formula & symmetry & method & estimated min. direct gap [eV] \\
\hline
cesium strontium plutonium bromide (CsSrPuBr$_{6}$) & P$\bar{3}$1c, no. 163 & ML-HSE06 hybrid DFT & 3.68 \\